Output of a DFT surrogate.

| Formula | Symmetry | System | Functional | Remark | Result |
|---|---|---|---|---|---|
| MgTe₂ | Pa-3 | (110) surface | ML-r2SCAN+rVV10 | - | surface energy σ 0.6 J m⁻² |
| CdSc on amorphous HfO2 | - | - | ML-DFT (r2SCAN) | a learned potential made the glass; this method failed a lab check | effective metal work function 3.4 eV |